Formula  Space group  Functional  Compression modulus [GPa]
BeZnSi$_{2}$As$_{4}$  Pnma  ML-r2SCAN  78
scandium niobium telluride (Sc$_{11}$Nb$_{3}$Te$_{24}$)  P1  ML-r2SCAN  28.7
Hf3V42Ag4Pt3W3  P21/m  ML-r2SCAN  173
Li4CdZnSc4Se4S6  P21/m  ML-r2SCAN+rVV10  58
barium calcium nickel sulfide (BaCaNi$_{2}$S$_{4}$)  F$\bar{4}$3m  ML-r2SCAN+rVV10  59
CaLuHf2N4  Imma  ML-r2SCAN  212
calcium yttrium hafnium phosphide (CaY$_{2}$HfP$_{4}$)  P2/m  ML-r2SCAN  90
Zn-Ga-Al compound ZnGa$_{3}$Al$_{2}$  P$\bar{1}$  ML-r2SCAN  71